Estimates, from a fitted model

# ML-estimated Young's modulus [gigapascals]; ML-estimated Debye temperature [K]; ML-estimated bulk modulus [GPa]; ML-estimated enthalpy of formation from the elements [eV/atom]
Nb$_{0.77}$Zr$_{0.23}$N | 413, 500, 282, -1.39
TbI | 50.1, 170, 36.5, -1.20
CoVTiLaHfN$_5$ | 277, 490, 181, -1.37
Mo0.74Re0.26C | 559, 690, 370, -0.19
SiC$_{1.017}$Te$_{0.0127}$Pt$_{0.0022}$ | 419, 1000, 212, -0.33
Pt$_3$N | 181, 240, 240, 0.24
GaVO$_4$ | 144, 510, 111, -2.29
CrVTaZrHfC$_5$ | 424, 600, 254, -0.69
V$_8$Zr$_2$Sr$_9$N | 35.2, 190, 32.5, -0.02
Cu$_2$Nb [Fd-3m] | 204, 380, 174, -0.03
Mn$_{1.41}$Cr$_{0.59}$CuGe | 147, 350, 102, -0.15
Nb$_2$Ge$_{0.09}$As$_{0.91}$C | 307, 500, 216, -0.73
InCs$_3$Se$_3$ | 18.3, 120, 15.1, -1.27
ZrHf2 | 123, 240, 102, -0.06
Hf$_{0.3}$V$_{0.7}$C | 446, 720, 262, -0.67
Hf$_{0.49}$Zr$_{0.51}$B$_2$ | 536, 800, 246, -1.10
AuGe | 78, 180, 95, -0.01
Pr$_2$MgSi$_{1.4}$Ge$_{0.6}$ | 117, 330, 69, -0.75
SnAu$_3$ | 60, 140, 116, -0.10
Co$_6$Ta$_7$ | 270, 340, 241, -0.23
OsBa$_3$Cl$_2$O$_5$ | 56, 230, 54, -2.46
Zr0.63Nb0.37C | 456, 720, 244, -0.98
LaGa$_{0.4}$Co$_{4.6}$ | 112, 290, 114, -0.16
Cd$_2$Sc | 95, 260, 72, -0.32
YLiCl$_4$ | 29.5, 240, 28.7, -2.45
MnBaO$_7$P$_2$ | 76, 380, 57, -2.82
Gd$_5$Al$_{12}$Fe$_4$Ge$_6$Pt$_5$ | 159, 330, 119, -0.75
Ti0.55Ta0.396I0.044V0.01O | 237, 450, 192, -2.57
GaTi$_3$CN | 311, 660, 198, -1.19
Lu$_6$S$_{23}$ | 56, 240, 41.3, -1.26
ordered TiSn$_{0.5}$Si$_{0.5}$ | 164, 420, 119, -0.60
Na$_{0.75}$Mn$_{0.25}$ [Im-3m] | 10.8, 180, 11.4, 0.18